Estimates, from a fitted model

The ML-estimated fundamental gap characteristic of C$_{6}$FeN$_{6}$Na$_{3}$ is 4.88 electron-volts.
// N2H6OSn: ML-estimated band gap is 3.92 eV